Compound; Space group; Case; Functional; Remark; Result
GaAs–In0.4375Ga0.5625As0.9375P0.0625 heterointerface, coherently strained to (001)-oriented GaP; -; -; ML-HSE06+SOC; this method failed a lab check; ΔEc (In0.4375Ga0.5625As0.9375P0.0625 relative to GaAs) -0.40 eV
glassy B0.46Si0.43Al0.11O1.715; -; -; ML-r2SCAN+rVV10; a learned potential made the glass; ΔEf -2.79 eV per atom
LaMgSiBr; R-3m; -; ML-r2SCAN+rVV10; -; heat of formation -1.18 eV per atom
manganese; Im-3m; dilute Ti dopant; ML-r2SCAN; -; solution energy E_sol (elemental solute reference) -0.40 eV
Nd2GaSi; P21/m; (10-1) surface; ML-r2SCAN; -; vacuum work function 2.36 eV
CoPt(001)/Bi(01-12); -; -; ML-r2SCAN+rVV10; this method failed a lab check; work of separation per unit area 2.12 J/m2
CaGa2Si2; P-3m1; -; ML-r2SCAN; -; estimated E_gap 0.00 eV
AlBeI4; C2/m; -; ML-r2SCAN+U+rVV10; -; mh* 1.58 mₑ
Li2CdGeTe4; Pmm2; -; ML-r2SCAN+rVV10; -; bulk modulus 28.5 GPa
Sc6Hf2N7(110); Fm-3m; -; ML-RPBE; -; Ead of H using RPBE -0.94 eV
Ba3In2O6(001)/Pd(111); -; -; ML-r2SCAN+rVV10; this method failed a lab check; work of separation per unit area 1.35 J/m2
Ca3Mn5Sn2S10; P-1; -; ML-r2SCAN; -; heat of formation -1.32 eV per atom
LaYGe2O7; Imma; -; ML-r2SCAN; -; shear modulus 107 GPa
Hf2Ga2N; P3; -; ML-r2SCAN; -; heat of formation -0.98 eV per atom
AlxGa1−xSb (x = 0.125)–InP heterointerface, coherently strained to (110)-oriented InAs; -; -; ML-HSE06+SOC; this method failed a lab check; ΔEv (Al0.125Ga0.875Sb relative to InP) 0.87 eV
C16H12FNO5S; P-1; S and C on each other's sites, charge: 0; ML-r2SCAN; -; energy required to interchange two atoms on nearby lattice sites 0.75 eV
CaNiCu2; R3m; -; ML-r2SCAN; -; estimated E_gap 0.00 eV
NaMoSbO5; P2_1/c; -; ML-r2SCAN; -; ε∞ (r2SCAN) 3.59
Bi9CSb5O4; P4/mmm; -; ML-r2SCAN+rVV10; -; heat of formation -0.38 eV per atom
La0.5Y0.5Al0.25Ga0.75O3–YScO3 heterointerface, coherently strained to (001)-oriented K0.5Ag0.5Nb0.75Sb0.25O3; -; -; an ML model of a dielectric-dependent hybrid+SOC; this method failed a lab check; ΔEc (YScO3 relative to La0.5Y0.5Al0.25Ga0.75O3) 0.69 eV
a-Sc0.8Zn0.2O1.4/monolayer MoTe2 insulator-semiconductor interface; -; -; ML-r2SCAN with hybrid band edges; "a learned potential made the glass; this method failed a lab check"; ΔEc (Sc0.8Zn0.2O1.4 relative to MoTe2) 2.17 eV
amorphous SiO2/HfO2 stack with an oxide layer whose cations are 50% silver and 50% scandium at a combined areal density of 10.9×10¹⁴ cm⁻²; -; -; ML-r2SCAN; "a learned potential made the glass; this method failed a lab check; the HfO2 is largely crystalline"; threshold-voltage change (ΔVTH) -0.736 V
Ba(SCAs)Cl; P21/m; -; ML-r2SCAN; -; ε∞ (r2SCAN) 4.17
AlSCl; Pnnm; Cl vacancy (V_Cl); ML-r2SCAN+rVV10 with HSE06 band edges; further charges may be stable; (+/0) level relative to the valence band maximum 3.13 eV